C13Cs8Br2IAgO (space group P-1) by ML-r²SCAN+rVV10 → formation energy with spin-orbit coupling -0.44 eV/atom
Y₃Mg₂Zr₃BPt₉ (space group P3̄m1, No. 164) by ML-DFT (r2SCAN) → formation energy with spin-orbit coupling -1.09 eV/atom